{"compound": "La3CoInS7", "space_group": "P63, #173", "method": "ML-r2SCAN and r2SCAN+rVV10", "highest infrared-active longitudinal optical mode frequency [cm-1]": 364}